Estimates, from a fitted model

ML-estimated a-axis lattice constant [Angstrom]
rhombohedral iron lanthanum praseodymium sulfide Fe3La4PrS12 (R32), 10.02
hexagonal intermetallic EuAlSn (P63mc), 4.594
hexagonal LaGeS3F (P-62c), 10.03
rhombohedral samarium zinc gallium oxide SmZnGaO4 (R-3m), 3.718
cubic ruthenium selenide RuSe (Fm-3m), 5.018
Nb0.2Mo0.8Si2 (P6/mmm), 3.696
cubic Hg3Se2F2 (I213), 8.47
Rb2GeWO6 (R3), 8.31
tetragonal calcium samarium cobalt oxide Ca1.62Sm0.38CoO4 (I4/mmm), 4.999
cubic mercury phosphide Hg0.36P0.64 (Fm-3m), 7.04
RbAlCuF6 (P-31c), 8.17
cubic strontium cobalt nitride SrCo3N (Pm-3m), 4.171
tetragonal C0.97Sc0.03In3 (I4/mmm), 5.682
cubic intermetallic Hf0.61Ti0.39SnNi0.98 (F-43m), 6.075
tetragonal chromium copper oxide Cr0.998Cu0.002O2 (P42/mnm), 4.360
rhombohedral Be2F2FeNaO3 (R32), 5.577
rhombohedral K2Sr(SeO4)2 (R-3m), 5.673
cubic cesium tin fluoride Cs2SnF6 (Fm-3m), 8.14
Sr2Nb0.39Co0.61O4 (I4/mmm), 4.820
cubic lutetium indium oxide Lu3InO (Pm-3m), 4.607
tetragonal thulium tantalum platinum germanide Tm2TaPt4Ge2 (I4/mmm), 7.35
SrYb2Fe2O7 (P42/mnm), 4.593
Co2.59Ni0.41Sn2S2 (R-3m), 5.878
tetragonal lanthanum niobium oxide La3Nb2O6 (I4/mmm), 3.945